Predictions of a model fitted to DFT for real and hypothetical materials (not first-principles results).

At the ML-HSE06 level, melt-quenched amorphous Ta19.9Ge11.7O59.6N8.9 (remark: a learned potential made the glass) shows an estimated Eg (with band tails) of 3.88 eV. According to ML-HSE06, melt-quenched amorphous GeSiS (atomic ratio Ge:Si:S = 22:8:70) (remark: a learned potential made the glass) has an estimated band gap (tail states excluded) of 3.20 eV. According to ML-HSE06, amorphous Sc51Si45Ru4 oxynitride with 17% N (remark: a learned potential made the glass) has an estimated Eg (with band tails) of 4.28 eV. According to ML-r2SCAN, melt-quenched amorphous Si23.9Y7.4Al3.9O64.8 (remark: a learned potential made the glass) has an estimated Eg (with band tails) of 4.75 eV.